Machine-learning estimates, not calculations

With estimated r2SCAN+rVV10, we obtain for Hf2Ge (101)/Ti (0001) an interface separation energy of 3.8 J m⁻².

Calculations on Ta2Si (101)/RbTbS2 (10-11) with estimated r2SCAN+rVV10 (remark: this method failed a lab check: work of separation) yield an interface separation energy of 1.1 J m⁻².

Calculations on P63/mmc Hf(10-11) on P63/mmc Sr(10-10) with estimated r2SCAN+rVV10 yield an interface separation energy of 1.7 J m⁻².

Calculations on YB2 (10-11)/ThN (100) with estimated r2SCAN+rVV10 yield an interface separation energy of 1.7 J m⁻².

With estimated r2SCAN+rVV10, we obtain for Ni2Ge (101)/MgTe (10-10) (remark: this method failed a lab check: work of separation) an interface separation energy of 1.3 J m⁻².

Calculations on YCu5 (10-10)/BaCu2Se2 (001) with estimated r2SCAN+rVV10 (remark: this method failed a lab check: work of separation) yield an interface separation energy of 2.7 J m⁻².

Calculations on Fm-3m Pt(111) on P-31c Ti6O(0001) with estimated r2SCAN+rVV10 yield an interface separation energy of 6.5 J m⁻².

With estimated r2SCAN+rVV10, we obtain for MoP (0001)/Sn (100) an interface separation energy of 4 J m⁻².

Calculations on LuVO4 (110)/Ca3BN3 (110) with estimated r2SCAN+rVV10 yield an interface separation energy of 0.9 J m⁻².

With estimated r2SCAN+rVV10, we obtain for β-Co (111)/Rb2TeCl6 (111) (remark: this method failed a lab check: work of separation) an interface separation energy of 0.8 J m⁻².

With estimated r2SCAN+rVV10, we obtain for Pm-3m YPd3(111) on R-3 NaBiO3(0001) (remark: this method failed a lab check: work of separation) an interface separation energy of 2.8 J m⁻².

Calculations on NiSi2 (110)/Mo (110) with estimated r2SCAN+rVV10 yield an interface separation energy of 4.4 J m⁻².